Estimates, from a fitted model

For each compound: ML-estimated refractive index n; ML-estimated linear thermal expansion coefficient [10⁻⁶ K⁻¹]; ML-estimated formation enthalpy [eV atom⁻¹]; ML-estimated high-frequency dielectric constant; ML-estimated bandgap [eV]
Al0.12Ga0.88As 3.36 6.3 -0.44 11 1.55
Mn0.38TeCd0.62 (No. 216) 2.72 5.8 -0.50 7.1 2.02
SCl2 1.94 34.7 -0.26 3.8 3.06
Ca3Ga2Ge2.25Si0.75O12 1.80 7.4 -2.73 3.2 5.31
K2CrS4 2.21 29.8 -1.01 4.5 1.58
sodium hexafluoroplatinate 1.50 28.5 -2.27 2.2 3.20
Sr0.96Ba0.04Al2Si2O8 1.58 6.1 -3.39 2.4 7.07
Rb4C5S3N6 1.60 35.4 -0.33 2.6 5.20
Cs2Ca2(WO4)3 1.75 15.7 -2.58 3.0 4.39
Tl0.96Cu0.04Se (No. 140) 3.49 20.2 -0.29 11 0.80
Ag2SePb2SO2 3.19 17.7 -0.65 9 1.06
sodium aluminium sulfate 1.55 17.8 -2.13 2.5 8.11
TiZn3O4 2.18 8.5 -2.18 4.5 2.26
Ni6SnO8 2.18 10.9 -1.37 4.6 3.13
K2Ca3MoSe3O16 1.68 16.9 -1.96 2.9 3.64
La4SeN2O2 2.50 9.7 -2.64 5.8 2.23
SrFe(TeO3)2 1.97 13.7 -1.75 3.9 2.67
H9Ho3Mn2O13 1.96 12.2 -2.05 4.0 2.50
(OH4)2SnCl6 1.66 30.5 -0.90 2.8 4.77
Zn0.2305Mn0.7715Te0.97Sb0.028 2.90 6.3 -0.52 7.7 1.80
Na12Sc2Sn3O12 1.89 20.3 -2.02 3.5 3.21
Cs2Cd2S3O12 1.60 18.1 -1.78 2.6 5.22
Nb0.5Ta0.5BO4 2.23 4.0 -2.92 5.0 4.48
Ta0.03Se2W0.97 4.05 8.0 -0.64 12 1.55
KCoBr3 1.82 29.6 -1.25 3.3 2.97
MgH3C2O6F (No. 203) 1.49 19.5 -1.73 2.2 7.16
AgDyF4 1.57 17.1 -3.26 2.4 5.42
NiH4Br2O2 1.77 24.4 -0.94 3.2 3.56
Rb2Bi3Sb3F26 1.51 21.5 -2.48 2.4 4.43
TbAgF4 (No. 174) 1.59 17.7 -3.27 2.5 5.34
HgBr0.53Cl0.47 2.11 62.0 -0.59 4.8 2.96
Te2O4N4S3 2.16 23.5 -0.15 4.5 2.81